Surrogate-model predictions

Formula  Method  Remark  Ideal work of separation [J m-2]
hexagonal Ta4AlC3(0001) on a rhombohedral HgIn(10-14) substrate  ML-r²SCAN+rVV10  -  2.6
trigonal CaZn2As2(10-11) on a cubic CaS(100) substrate  ML-r²SCAN+rVV10  -  0.85
α-Ga(100) on a tetragonal TiAl3(001) substrate  ML-r²SCAN+rVV10  -  2.94
tetragonal Ta2Ni(211) on a cubic KCl(100) substrate  ML-r²SCAN+rVV10  this method failed a lab check: work of separation  0.59
trigonal HfSe2(0001) on a cubic CdTe(110) substrate  ML-r²SCAN+rVV10  -  0.2
cubic FeCo(110) on a cubic CaF2(110) substrate  ML-r²SCAN+rVV10  this method failed a lab check: work of separation  0.85
tetragonal TaO2(100) on a trigonal Ti6O(0001) substrate  ML-r²SCAN+rVV10  -  4.04
I4/mcm Ta2B(001) on Cmcm AgCuS(010)  ML-r²SCAN+rVV10  this method failed a lab check: work of separation  3.22
Rh(001)/TiO2-terminated SrTiO3(001) interface  ML-r²SCAN+rVV10  this method failed a lab check: a work of adhesion's change between two substrates  1.75
Im-3m W(111) on P4/mmm FePd(101)  ML-r²SCAN+rVV10  -  4.03
Pm-3m HoHg(100) on Fm-3m Rh(111)  ML-r²SCAN+rVV10  -  4.38
tetragonal Ba2ZnN2(101) on a cubic MgS(100) substrate  ML-r²SCAN+rVV10  -  0.36
cubic ScB12(111) on a monoclinic MnPS3(001) substrate  ML-r²SCAN+rVV10  this method failed a lab check: work of separation  1.01
cubic TiW(110) [bcc (110)] on a hexagonal Ta5N6(0001) substrate  ML-r²SCAN+rVV10  -  2.7
hexagonal Re(0001) on a hexagonal MnAs(10-10) substrate  ML-r²SCAN+rVV10  -  2.71
cubic RuAl(111) on a trigonal SrMg2N2(0001) substrate  ML-r²SCAN+rVV10  this method failed a lab check: work of separation  2.56
Fm-3m Co2FeSi(100) on Im-3m Li(100)  ML-r²SCAN+rVV10  -  2.47
CuPd(110)/α-silicon nitride-type Si3N4(0001) interface  ML-r²SCAN+rVV10  this method failed its lab check  1.71
tetragonal Ba2CaWO6(110) on a tetragonal GeO2(110) substrate  ML-r²SCAN+rVV10  -  1.53
hexagonal TiB2(10-11) on a CsCl-type VTc(110) substrate  ML-r²SCAN+rVV10  -  5.2
B2 YbIn(110) on a B2 PrCd(111) substrate  ML-r²SCAN+rVV10  -  1.76
hexagonal Y5Ge3(10-10) on a cubic CdSe(110) substrate  ML-r²SCAN+rVV10  this method failed a lab check: work of separation  1.94
β-Co(100) on an orthorhombic PtSi(101) substrate  ML-r²SCAN+rVV10  -  3.74
cubic Ir(111) on a cubic LaN(100) substrate  ML-r²SCAN+rVV10  this method failed a lab check: work of separation  2.25
trigonal Sm2O2S(01-11) on a tetragonal Sm2O2Te(102) substrate  ML-r²SCAN+rVV10  -  0.99
cubic YMg(110) on a trigonal Ni2In3(01-11) substrate  ML-r²SCAN+rVV10  -  2.27
Cmcm Zr3AlN(021) on Cmcm TiSi2(010)  ML-r²SCAN+rVV10  -  3.84
Fm-3m TiN(100) on Pm-3m MgAg(110)  ML-r²SCAN+rVV10  -  1.21
cubic MgAg(110) on a cubic RuSi(100) substrate  ML-r²SCAN+rVV10  this method failed a lab check: work of separation  2.63
trigonal CaMg2As2(0001) on a hexagonal Li3P(0001) substrate  ML-r²SCAN+rVV10  -  1.46
tetragonal Fe2B(101) on a chalcopyrite-type CuPN2(110) substrate  ML-r²SCAN+rVV10  this method failed a lab check: work of separation  2.74
anti-ThCr2Si2-type Gd2BiO2(103) on a rhombohedral GeTe(11-20) substrate  ML-r²SCAN+rVV10  this method failed a lab check: work of separation  0.73